Surrogate-model predictions

Pm-3m ZrRh3 (100) on I4/mcm TiSb2 (101); estimated r2SCAN+rVV10; work of separation (WoS): 3.89 J m-2
I4/mcm Nb5Ge3 (110) on Cmcm ZrSi (010); estimated r2SCAN+rVV10; work of separation (WoS): 3.42 J m-2
P213 CoSi (111) on P63/mmc Ta4AlC3 (0001); estimated r2SCAN+rVV10; work of separation (WoS): 5.01 J m-2
Pm-3m ZrIr3(110) on Pm-3m HfIr3(111); estimated r2SCAN+rVV10; work of separation (WoS): 4.96 J m-2
P-1 HfZrO4 (001) [baddeleyite (001)] on Pmc21 AlInN2 (010) [wurtzite (10-10)]; estimated r2SCAN+rVV10; work of separation (WoS): 1.72 J m-2
Pm-3m LuPd(100) on I4/mmm WSi2(001); estimated r2SCAN+rVV10; work of separation (WoS): 3.38 J m-2
Pm-3m FeNi3(100) on Pm-3m LaSn3(100); estimated r2SCAN+rVV10; work of separation (WoS): 3.33 J m-2
F-43m AlP (100) on Pca21 Bi2MoO6 (100); estimated r2SCAN+rVV10; work of separation (WoS): 1.66 J m-2
I4/mcm Nb5Si3(100) on P6/mmm YB2(10-11); estimated r2SCAN+rVV10; work of separation (WoS): 3.13 J m-2
Pt(111) on Ta-ended Ta2N(10−11) (ε-Fe2N structure); estimated r2SCAN+rVV10 (remark: this method has passed no lab check, and failed one on pairs that react); interfacial cleavage energy: 5.74 J m-2
Fm-3m BaF2 (110) on P3121 GeO2 (10-11); estimated r2SCAN+rVV10; work of separation (WoS): 0.83 J m-2
C2/m Nb2Se (001) on R-3m LiPb (11-20); estimated r2SCAN+rVV10; work of separation (WoS): 0.84 J m-2
Pm-3m TmTl (111) on Fm-3m SrF2 (111); estimated r2SCAN+rVV10 (remark: this method failed a lab check: work of separation); work of separation (WoS): 0.78 J m-2
Fm-3m Cu (110) on I-42m Cu2CdSnTe4 (103); estimated r2SCAN+rVV10 (remark: this method failed a lab check: work of separation); work of separation (WoS): 1.72 J m-2
film of Au (001) on YF3 (010) (β-YF3 structure); estimated r2SCAN+rVV10 (remark: this method failed a lab check: a work of adhesion's change between two substrates); interfacial cleavage energy: 0.39 J m-2
Fd-3m Pd13Te3 (111) on Cmcm SrSn (010); estimated r2SCAN+rVV10; work of separation (WoS): 2.15 J m-2
Fd-3m Bi2Ir2O7 (100) on Pm-3m TlCl (100); estimated r2SCAN+rVV10 (remark: this method failed a lab check: work of separation); work of separation (WoS): 0.73 J m-2
P6/mmm LaZn5 (10-10) on R-3m Sb2Te3 (0001); estimated r2SCAN+rVV10 (remark: this method failed a lab check: work of separation); work of separation (WoS): 1.29 J m-2
Fm-3m Na2O (111) on R-3m Ba3As2O8 (0001); estimated r2SCAN+rVV10; work of separation (WoS): 0.66 J m-2
Imma BaAg2 (112) on Fm-3m LaSe (100); estimated r2SCAN+rVV10; work of separation (WoS): 1 J m-2
P-6m2 ZrTe(10-10) on Fm-3m Cu(111); estimated r2SCAN+rVV10; work of separation (WoS): 1.19 J m-2
P4/mmm NbRu (101) on P4/mbm Ta3B2 (110); estimated r2SCAN+rVV10; work of separation (WoS): 5.98 J m-2
Pm-3m CoAl (100) on R-3m CdCl2 (0001); estimated r2SCAN+rVV10 (remark: this method failed a lab check: work of separation); work of separation (WoS): 1.31 J m-2
Pm-3m LaPd3 (111) on Immm Ti3B4 (001); estimated r2SCAN+rVV10; work of separation (WoS): 2.63 J m-2
Fm-3m Rh (100) on Fm-3m Li3Sb (111); estimated r2SCAN+rVV10 (remark: this method failed a lab check: work of separation); work of separation (WoS): 2.33 J m-2
Pm-3n Nb3Ge (110) on P-6m2 MoP (10-11); estimated r2SCAN+rVV10; work of separation (WoS): 4.19 J m-2
Fm-3m Rb2PtCl6 (110) on Fm-3m Cs2SnCl6 (110); estimated r2SCAN+rVV10; work of separation (WoS): 0.35 J m-2
Pnma Ru2Si (001) on Im-3m W (110); estimated r2SCAN+rVV10; work of separation (WoS): 5.07 J m-2
Fm-3m PtSn2(111) on Pm-3m BaNbO3(100); estimated r2SCAN+rVV10; work of separation (WoS): 1.21 J m-2
P63/mmc Hf(10-10) on P4/mmm CuAu(110); estimated r2SCAN+rVV10; work of separation (WoS): 3.84 J m-2
P-62m Pd2Si (0001) on P-3m1 Nd2O3 (0001); estimated r2SCAN+rVV10 (remark: this method failed a lab check: work of separation); work of separation (WoS): 1.35 J m-2
Fm-3m Au (111) on F-43m ScNiBi (110); estimated r2SCAN+rVV10 (remark: this method failed a lab check: work of separation); work of separation (WoS): 2.04 J m-2